| compound | space group | case | functional | remark | result |
|---|---|---|---|---|---|
| C28H34CdN6O10 | P-1 | - | ML-r2SCAN meta-GGA | - | clamped-ion permittivity ε_∞ computed with the r2SCAN functional 2.81 |
| ZnAl2SiN4 | Pmn21, no. 31 | - | ML-r2SCAN meta-GGA | without LO-TO splitting | highest Γ-point phonon frequency 878 cm-1 |
| ZnMo3F20 | P-1, no. 2 | - | ML-HSE06 hybrid DFT | - | predicted electronic band gap 4.84 eV |
| bilayer NiAsS3 | - | - | ML-r2SCAN+rVV10 | this method failed a lab check | work of separation W_sep 0.296 J m-2 |
| La2PtBi | Cmcm | - | ML-r2SCAN+rVV10 | - | plasma frequency 2.63 eV |
| C6H3Br3O2 | P43212 | - | ML-r2SCAN+rVV10 | - | effective hole mass 6.2 m₀ |
| V3Si/AlGaN2(000-1) Schottky junction | - | - | ML-r2SCAN with HSE06 band edges | this method failed a lab check | Φ_Bn 1.69 eV |
| Mn2V3Ge2O15 | Cm, no. 8 | - | ML-r2SCAN+U | - | predicted electronic band gap 1.15 eV |
| LaMn2C2 | I4/mmm, no. 139 | La/C site exchange, charge: 0 | ML-r2SCAN meta-GGA | - | defect formation energy E_form of a closely spaced antisite pair 7.43 eV |
| LaNi3/SiGe(001) Schottky junction | - | - | ML-r2SCAN meta-GGA | - | interface energy E_int -0.91 J m-2 |
| (Lu,Pr)O_x-inserted amorphous SiO2/HfO2 (inserted cations: 75% Lu, 25% Pr) | - | - | ML-r2SCAN meta-GGA | a learned potential made the glass; this method failed a lab check; the HfO2 is largely crystalline | ΔVt -0.337 V |
| Ba2Hf3Cu6Au8 | P6/mmm, no. 191 | - | ML-r2SCAN meta-GGA | - | incompressibility 101 GPa |